LaCsP₄O₁₂ in #13 was studied in ML-DFT (r2SCAN), where its optical permittivity ε_opt equals 2.59.

AlGeSe₃ in #162 was studied in ML-hybrid DFT (HSE06), where its optical permittivity ε_opt equals 7.24.

MgCO3·3H2O in P21/c was studied in ML-DFT (r2SCAN), where its electronic contribution to the dielectric constant from r2SCAN equals 2.26.

Gd₂Te₃ (gadolinium(III) telluride) in #206 was studied in ML-hybrid DFT (HSE06), where its optical permittivity ε_opt equals 7.56.